Approximate values from a learned model (not simulated directly)

With ML-r²SCAN, we obtain for tetragonal Ti3MnGa12 (P4/mmm, #123) a cohesive energy Ec including the spin-orbit interaction of 3.48 eV/atom. Calculations on CuTe5 (Cmmm) with ML-r²SCAN+rVV10 yield a cohesive energy Ec including the spin-orbit interaction of 2.48 eV/atom. With ML-r²SCAN, we obtain for monoclinic OsAu2Zn8 (C2/m, #12) a cohesive energy Ec including the spin-orbit interaction of 2.43 eV/atom. With ML-r²SCAN+rVV10, we obtain for C16H10F4O2S2 (C2/c) a cohesive energy Ec including the spin-orbit interaction of 5.10 eV/atom.